Q: What does an ML model of the study of a defect (r2SCAN, against HSE06's band edges) give for interstitial S in HfZr3O8 (space group P1) (remark: further charges may be stable)?
A: The formation energy of the defect with the Fermi level at mid-gap, under growth conditions that favour it is 5.0 eV.

Task: estimate the ML model of the study of a defect (r2SCAN+rVV10, against HSE06's band edges) result for N on Se's site in Bi4Se3S3 (space group R3m) (remark: further charges may be stable).
Answer: formation energy of the defect with the Fermi level at mid-gap, under growth conditions that favour it 3.0 eV

Q: What does an ML model of the study of a defect (r2SCAN, against HSE06's band edges, with one trapped carrier's self-interaction removed) give for a H interstitial in BAs (space group P42/mnm) (remark: further charges may be stable)?
A: The formation energy of the defect with the Fermi level at mid-gap, under growth conditions that favour it is 2.3 eV.

Q: What does an ML model of the study of a defect (r2SCAN+rVV10, against HSE06's band edges) give for a C atom occupying a N lattice site in P2S5N2O5 (space group R3) (remark: further charges may be stable)?
A: The formation energy of the defect with the Fermi level at mid-gap, under growth conditions that favour it is 2.3 eV.

Task: estimate the ML model of the study of a defect (r2SCAN, against HSE06's band edges) result for a F interstitial in PtS (space group P42/m) (remark: further charges may be stable).
Answer: formation energy of the defect with the Fermi level at mid-gap, under growth conditions that favour it 1.7 eV

Q: What does ML-r2SCAN+rVV10 with HSE06 band edges give for Sb on Te's site in AgAlTe2 (space group I-42d) (in the growth that favours it most) (remark: further charges may be stable)?
A: The defect formation energy at mid-gap is 0.6 eV.

Task: estimate the ML model of the study of a defect (r2SCAN+rVV10, against HSE06's band edges) result for a N interstitial in MgCdGe2As4 (space group I-4) (remark: further charges may be stable).
Answer: formation energy of the defect with the Fermi level at mid-gap, under growth conditions that favour it 3.4 eV

Task: estimate the ML-r2SCAN+rVV10 with HSE06 band edges result for a missing Ba atom in Ba4HfAs4 (space group P-43n) (in the growth that favours it most) (remark: further charges may be stable).
Answer: defect formation energy at mid-gap 1.7 eV

Q: What does ML-r2SCAN+rVV10 with HSE06 band edges give for a H interstitial in In2GeSe (space group I-42d) (in the growth that favours it most) (remark: further charges may be stable)?
A: The defect formation energy at mid-gap is 1.0 eV.

Q: What does ML-r2SCAN with HSE06 band edges give for a missing Ba atom in BaTiO3 (space group R3c) (in the growth that favours it most) (remark: further charges may be stable)?
A: The defect formation energy at mid-gap is 1.2 eV.

Q: What does ML-r2SCAN+rVV10 with HSE06 band edges give for a Br interstitial in PbTe (space group Fm-3m) (in the growth that favours it most) (remark: further charges may be stable)?
A: The defect formation energy at mid-gap is 2.0 eV.

Q: What does ML-r2SCAN+rVV10 with HSE06 band edges give for interstitial Se in Tl2Se2S (space group P21/c) (in the growth that favours it most) (remark: further charges may be stable)?
A: The defect formation energy at mid-gap is 0.6 eV.

Task: estimate the ML-r2SCAN with HSE06 band edges result for a Be antisite on the Cu site in Cu2BeSnTe4 (space group I-4) (in the growth that favours it most) (remark: further charges may be stable).
Answer: defect formation energy at mid-gap 0.6 eV

Task: estimate the ML-r2SCAN with HSE06 band edges result for a Ge atom occupying a Tl lattice site in KTlO2 (space group R-3m) (in the growth that favours it most) (remark: further charges may be stable).
Answer: defect formation energy at mid-gap 0.3 eV

Q: What does an ML model of the study of a defect (r2SCAN+rVV10, against HSE06's band edges) give for an I atom occupying a Se lattice site in Ge4TeSe3 (space group Pmn21) (remark: further charges may be stable)?
A: The formation energy of the defect with the Fermi level at mid-gap, under growth conditions that favour it is 1.7 eV.

Q: What does ML-r2SCAN with HSE06 band edges give for F on O's site in Sr4Nb2O9 (space group P63/m) (in the growth that favours it most) (remark: further charges may be stable)?
A: The defect formation energy at mid-gap is -0.3 eV.